## Ca3ScAg4 (P4/mmm), neutral Ca vacancy, Ca-rich
ML-DFT (r2SCAN) results
formation energy: 1.67 eV